ML-r²SCAN+rVV10 gives 2L-CrO$_{3}$ (remark: this method failed a lab check) a work of separation of 0.283 J/m². ML-r²SCAN with HSE06 band edges predicts that 6H-SiC(0001) with a HfRh$_{3}$ overlayer (remark: this method failed a lab check) has an electron barrier of 1.22 eV. ML-DFT-r2SCAN gives Zn$_{3}$Am$_{13}$O$_{10}$N$_{6}$ [I4/m] a predicted band gap of 0.00 eV. ML-DFT-r2SCAN gives WCu$_{3}$Si$_{8}$P$_{12}$ [P1] a shear modulus of 55 GPa. ML-HSE06 + SOC predicts that the junction between ZnSe and GaAs$_{0.1875}$P$_{0.1875}$Sb$_{0.625}$ on a (001) GaAs substrate (remark: this method failed a lab check) has a hole barrier from the first layer into the second of -1.62 eV. ML-r²SCAN with HSE06 band edges predicts that interstitial nitrogen in CaTiN$_{2}$ [P4/nmm] (remark: further charges may be stable) has a transition level above valence band (0/-1) of 1.20 eV. ML-r²SCAN+rVV10 predicts that a (110)-oriented B$_{2}$SiAs$_{2}$Se$_{2}$ surface [P-42m] has a surface energy of 0.88 J/m². ML-DFT-HSE06 predicts that TiZn$_{2}$GeP$_{4}$O$_{12}$ [I4/mmm] has an electronic permittivity of 3.28. ML-DD-RSH-CAM predicts that As vacancy in Sr3Al2As4 [C2/c] (remark: further charges may be stable) has a transition level above valence band (+1/0) of 1.24 eV. ML-DFT-r2SCAN predicts that GaN(000-1) with a Rh$_{2}$Sn overlayer has an interface energy of 1.50 J/m². ML-r²SCAN+rVV10 gives Mn3Nb2BiPb9S16 [Amm2] a shear modulus of 23.1 GPa. ML-DFT-r2SCAN predicts that La2TbEuO6 [R-3m] (remark: without LO-TO splitting) has a highest zone-center phonon of 580 cm⁻¹. ML-DFT-r2SCAN gives Nb6IrPt [Fm-3m] a formation energy of -0.42 eV per atom. ML-DFT-r2SCAN predicts that Nb$_{2}$SC [P6$_{3}$/mmc] has a bulk modulus of 205 GPa. ML-r²SCAN+rVV10 predicts that amorphous Sn46Ga36Ge18 oxide (remark: a learned potential made the glass) has a Young's modulus of 117 GPa. ML-r²SCAN+U gives RbV6Co4O20 [P1] a hole mass of 17.3 m_e.